At the ML-r²SCAN level, Ti2InSn (I4/mmm) shows a states at the Fermi level of 0.524 per eV per atom.
At the ML-r²SCAN level, Y9Mg4Ir (P6_3/mmc) shows a states at the Fermi level of 0.87 per eV per atom.
At the ML-r²SCAN level, Ni4CuZn2 (Immm) shows a states at the Fermi level of 0.688 per eV per atom.
According to ML-r²SCAN, Zr16ScSi2Sn2Bi (Fmmm) has a states at the Fermi level of 0.86 per eV per atom.
At the ML-r²SCAN level, SrCaFeGa (Amm2) shows a states at the Fermi level of 0.574 per eV per atom.
According to ML-r²SCAN, Y3ScP4 (P6/mmm) has a states at the Fermi level of 0.083 per eV per atom.
According to ML-r²SCAN, Mn2Ni3Ga (P4/mmm) has a states at the Fermi level of 0.394 per eV per atom.
According to ML-r²SCAN, MgHfZrAg (P4mm) has a states at the Fermi level of 0.452 per eV per atom.
At the ML-r²SCAN level, WCrIr2 (P4/mmm) shows a states at the Fermi level of 0.551 per eV per atom.
At the ML-r²SCAN level, ZrAl9Fe2Pt3Au2 (Cm) shows a states at the Fermi level of 0.291 per eV per atom.
At the ML-r²SCAN level, CaYMnZn2 (C2/m) shows a states at the Fermi level of 0.598 per eV per atom.
According to ML-r²SCAN, Ti9Fe5Te4P6 (C2/m) has a states at the Fermi level of 0.439 per eV per atom.
At the ML-r²SCAN level, Ti6VO12 (R-3) shows a states at the Fermi level of 0.291 per eV per atom.
At the ML-r²SCAN level, Sr2PdNb7 (P-4m2) shows a states at the Fermi level of 0.92 per eV per atom.
According to ML-r²SCAN, Y10Zn8In20Co3Au6 (Immm) has a states at the Fermi level of 0.336 per eV per atom.
At the ML-r2SCAN+rVV10 level, Y2CuSb2 (P6_3mc) shows a states at the Fermi level of 0.311 per eV per atom.
According to ML-r²SCAN, Y2RuPdB (P4/mmm) has a states at the Fermi level of 0.445 per eV per atom.
At the ML-r²SCAN level, Y3Pt4Sn4 (Immm) shows a states at the Fermi level of 0.422 per eV per atom.
At the ML-r²SCAN level, YRu3P (P4mm) shows a states at the Fermi level of 0.506 per eV per atom.
According to ML-r²SCAN, CoB3Sb2 (P4/mmm) has a states at the Fermi level of 0.309 per eV per atom.
According to ML-r²SCAN, BaPd2Si2 (P4/nmm) has a states at the Fermi level of 0.540 per eV per atom.
According to ML-r²SCAN, Sc6AlSi2 (Immm) has a states at the Fermi level of 0.675 per eV per atom.
According to ML-r²SCAN, YZnPd4 (Cmcm) has a states at the Fermi level of 0.299 per eV per atom.
According to ML-r²SCAN, BaRh4Mo4 (P42/n) has a states at the Fermi level of 0.76 per eV per atom.